## indium tin nitride In₆Sn₂N [No. 225]
ML-r²SCAN results
states at Fermi level: 0.399 per eV per atom

## chromium ruthenium arsenide Cr₂Ru₃As₂ [No. 160]
ML-r²SCAN results
lowest plasmon: 21.2 eV